Estimated by a model fitted to DFT

Q: What does surrogate r2SCAN+rVV10 give for orthorhombic perovskite sodium magnesium fluoride (010) on top of cubic calcium oxide (100)?
A: The work of interfacial separation is 0.7 J m-2.